Surrogate-model predictions

Fm-3m ZrB12(100) on Fm-3m ZrO2(110) by ML-r2SCAN+rVV10 (remark: this method failed a lab check: work of separation) → work per unit area to separate the interface into two free surfaces 2.07 J/m2
hexagonal MgB2(10-11)/cubic LaTe(100) by ML-r2SCAN+rVV10 → work per unit area to separate the interface into two free surfaces 1.64 J/m2
Fm-3m HoS(100) on Pnma SrSnO3(001) by ML-r2SCAN+rVV10 (remark: this method failed a lab check: work of separation) → work per unit area to separate the interface into two free surfaces 2.09 J/m2
cubic TbMg(110)/orthorhombic Cr3C2(001) by ML-r2SCAN+rVV10 → work per unit area to separate the interface into two free surfaces 3.32 J/m2